# Learned estimates of DFT results for materials that may not exist (not first-principles results)

| Formula | Symmetry | System | Functional | Remark | Result |
|---|---|---|---|---|---|
| tetragonal Ca2OSiSr | P4/mmm | - | ML-DFT-HSE06 | - | estimated band gap 0.16 eV |
| Th2Au2As | P4/mbm | (201) surface | ML-DFT-r2SCAN | - | surface energy 1.03 J/m² |
| rhodium(100)/single-layer gallium(II) sulfide contact | - | - | ML-r2SCAN+rVV10 with HSE06 band edges | this method failed a lab check | electron barrier 1.05 eV |
| P6322 Ni3N(0001) on P42/mcm AgTaF6(001) | - | - | ML-r2SCAN+rVV10 | this method failed a lab check | work of separation 0.76 J/m² |
| trigonal O6SnSrTe | P312 | substitutional antimony impurity at the tellurium site, in the growth that favours it most | ML-r2SCAN with HSE06 band edges | further charges may be stable | formation energy with Fermi level in mid gap 1.20 eV |
| calcium titanate/yttrium orthoaluminate heterojunction grown on KTa0.75Sb0.25O3(001) | - | - | an ML model of a dielectric-dependent hybrid + spin-orbit coupling | this method failed a lab check | hole barrier from the first layer into the second 0.32 eV |
| orthorhombic CCuO5Rb5 | Pmm2 | - | ML-DFT-r2SCAN | - | hole mass 4.4 m_e |
| zinc oxide (0001)–ScGa2 interface | - | - | ML-DFT-r2SCAN | - | interface energy -2.81 J/m² |